Estimated by a model fitted to DFT

Compound & Space group & System & Theory & Migration barrier [eV] \\
\hline
Y$_{2}$O$_{3}$ & Ia$\bar{3}$ & interstitial sulfur (S$_{i}$) diffusion, bixbyite, q = -2 & surrogate HSE06 hybrid DFT & 1.7 \\
AlN & - & vacancy-mediated chlorine diffusion on the nitrogen sublattice, q = +1 & surrogate HSE06 hybrid DFT & 5.14 \\